## AuZrSi2O7 in C2
ML-r²SCAN results
gap slope with pressure: 9 meV/GPa

## orthorhombic ordered Mg0.5Cd0.5S in Amm2, orthorhombic
ML-r2SCAN+rVV10 and r2SCAN results
largest longitudinal g: 113 mV m/N

## orthorhombic CoCuGe2La2Si2 in Cmcm, orthorhombic
ML-r²SCAN results
absorption of a small sphere in water (400 to 700 nm): 14 μm²/μm³

## trigonal AlCaF6Mn in P312, trigonal
ML-r²SCAN results
largest longitudinal e: 0.1 C/m²